Estimates, from a fitted model

For each compound: ML-estimated highest Raman-active frequency [cm⁻¹]; ML-estimated volume per atom [Å³ per atom]; ML-estimated Debye temperature θ_D [K]; ML-estimated shear modulus [GPa]; ML-estimated nanoindentation hardness [GPa]
Li<sub>2</sub>Mg(MoO<sub>4</sub>)<sub>2</sub>: 950, 13.1, 406, 30, 4.33
Cl<sub>9</sub>P<sub>2</sub>Rb<sub>3</sub>: 420, 29, 176, 7.3, 0.79
SrZrGeO<sub>5</sub>: 863, 14.0, 442, 53, 6.4
Y<sub>4</sub>Na<sub>3</sub>H<sub>6</sub>S<sub>3</sub>N<sub>5</sub>: 2528, 15.1, 347, 26, 3.15
CaMg(GeO<sub>3</sub>)<sub>2</sub>: 878, 11.7, 519, 62, 7.2
SrYb2CuO5 (Immm): 659, 12.6, 368, 59, 8.0
Se<sub>0.25</sub>Te<sub>0.75</sub>: 177, 31, 153, 15, 0.89
GdGaPt: 204, 19.7, 212, 37, 4.46
ZnBiMo<sub>2</sub>O<sub>8</sub>: 925, 13.5, 309, 32, 4.86
CrAg<sub>6</sub>S<sub>3</sub>I<sub>2</sub>Cl: 358, 23, 145, 12, 0.82
Pr<sub>3</sub>VGa<sub>7</sub>O<sub>20</sub>: 879, 12.6, 426, 53, 8.1
Nb<sub>4</sub>Al<sub>0.99</sub>S<sub>0.01</sub>C<sub>3</sub>: 646, 12.8, 602, 140, 3.56
AsFeMgO5: 923, 11.6, 525, 56, 6.6
BiFe<sub>3</sub>(BO<sub>3</sub>)<sub>4</sub>: 1289, 10.2, 497, 56, 8.7
TlAuN<sub>2</sub>: 961, 17.5, 156, 18, 1.84
Ca<sub>10</sub>Te<sub>3</sub>RuO<sub>21</sub>: 739, 12.8, 496, 61, 8.1
Cr<sub>3</sub>S<sub>2</sub>: 385, 14.0, 406, 57, 4.69
K<sub>2</sub>Na<sub>8</sub>Cu<sub>3</sub>Se<sub>6</sub>O<sub>26</sub>: 954, 14.0, 329, 19, 2.70
Co<sub>7</sub>IN<sub>10</sub>: 966, 11.5, 420, 56, 8.2
InP<sub>0.91</sub>Sb<sub>0.09</sub>: 323, 26, 288, 32, 4.55
RbBrF<sub>4</sub> (I4/mcm, No. 140): 541, 19.1, 167, 7.2, 0.61
NaNbTeO<sub>6</sub>: 838, 12.8, 410, 47, 4.76
Li<sub>2</sub>Rh<sub>3</sub>FeO<sub>8</sub>: 632, 10.2, 433, 57, 8.0
CoMnN<sub>2</sub>: 694, 10.1, 481, 66, 7.8
SrHfVAsO<sub>8</sub>: 979, 14.3, 374, 40, 5.9
TiS2Cl: 494, 21, 282, 19, 1.91
Ba<sub>0.3</sub>Cd<sub>0.7</sub>S: 298, 25, 231, 22, 1.66
Yb<sub>0.6</sub>Hg<sub>0.4</sub>O: 571, 15.4, 247, 41, 5.9
K<sub>3</sub>CoSe<sub>3</sub> (R3m, No. 160): 287, 31, 174, 8, 1.06
Zr<sub>0.41</sub>Ta<sub>0.59</sub>B: 674, 11.9, 582, 190, 22.2
Mn<sub>4</sub>Nb<sub>1.3</sub>Ta<sub>0.7</sub>O<sub>9</sub>: 798, 11.6, 442, 58, 6.5
Mn<sub>3</sub>CaO<sub>5</sub>: 678, 10.7, 527, 74, 8.7